HgF₂ (space group Cmce), temp. 300 K by ML-DFT-r2SCAN → isotope-pure lattice thermal conductivity (LTC) 1.7 W/(m K)
ScS (space group Fm-3m), S and Sc on each other's sites, charge: 0 by ML-DFT-r2SCAN → defect formation energy E_form of a closely spaced antisite pair 9.8 eV
Pd₂Si (101̄1) covered by NiAl (110) by ML-r²SCAN+rVV10 (remark: this method failed a lab check) → interfacial cleavage energy 2.7 J/m²
KBaHf₆N₉ (space group R32) by ML-r²SCAN, quasi-harmonic to first order → mean linear thermal expansion coefficient at 300 K from r2SCAN 7 10⁻⁶/K
K₂NiCl₅ (space group I4mm) by ML-r²SCAN+U+rVV10 and HSE06 → total (electronic + ionic) dielectric constant 8
Te₇₅Ge₁₃Ga₁₂ glass by ML-r²SCAN+D3 (remark: a learned potential made the glass) → formation energy 0.0 eV atom⁻¹
Ti₂₁Ga₃Ge₁₄Pd₂₆ (space group Pmmm) by ML-DFT-r2SCAN → ħω_p 2.0 eV
Ir₉HgSn₈Te₂ (space group P3̄m1) by ML-DFT-r2SCAN → E_f -0.2 eV atom⁻¹
CaSnO3 (space group Pnma), (103) surface by ML-DFT-r2SCAN → adsorption energy E_ads of F at the r2SCAN level -0.2 eV
C₁₁H₈HgI₃N₃O (space group C2/m) by ML-DFT-r2SCAN (remark: without LO-TO splitting) → top zone-centre optical mode 3402 cm⁻¹
ScO (space group Pmmn), (021) surface by ML-DFT-r2SCAN → electron work function 3.3 eV
NaTb₂SbSe₂S₂N (space group P1̄) by ML-r²SCAN+rVV10 (remark: without LO-TO splitting) → top zone-centre optical mode 649 cm⁻¹
La₁₂VZn₁₀Si (space group Cmmm) by ML-DFT-r2SCAN → estimated E_g 0.0 eV
Bi₂CuSnO₆ (space group P2₁/c), (001) surface by ML-r²SCAN+rVV10 → ionisation energy 5.1 eV
cubic HoHg (110)/orthorhombic As₂O₅ (101) stack by ML-r²SCAN+rVV10 with HSE06 band edges (remark: this method failed a lab check; 4f levels left out) → E_c − E_F at the interface 0.1 eV
film of Ni₂In on InGaP₂ (001) by ML-r²SCAN with HSE06 band edges (remark: this method failed a lab check) → E_c − E_F at the interface 0.9 eV
BiCo₂BP₂O₁₀ (space group P2₁/m) by ML-DFT-HSE06 → estimated E_g 4.7 eV
ordered Mg₀.₂Hg₀.₈Se (space group I4̄m2), migration of the Hg vacancy, ion charge: 2, path: the easiest by ML-HSE06 on a learned potential's paths → migration energy ΔE_m 0.8 eV
tetragonal BaTe₃ (100) on cubic Cu₂O (111) by ML-r²SCAN+rVV10 (remark: this method failed a lab check) → work of separation (WoS) 0.9 J/m²
C24H35I2NO5 (space group P1), (02-1) surface, from the bulk band edges by ML-DFT-HSE06 → ionisation energy 5.9 eV
Sr₂Ga₂O₅ (space group Pbca), (100) surface by ML-DFT-r2SCAN → surface energy per unit area 1.1 J/m²
La₂O₃-MgO glass (31.9 mol% MgO, balance La₂O₃) by ML-r²SCAN+rVV10 (remark: a learned potential made the glass) → formation energy -3.5 eV atom⁻¹
amorphous Zr60W18Cu12Si10 by ML-DFT-r2SCAN (remark: a learned potential made the glass) → mass per unit volume 8.4 g/cm^3
Rh₆VS₄(PS₄)₅ (space group P2₁) by ML-DFT-r2SCAN → electronic contribution to the dielectric constant from r2SCAN 7.8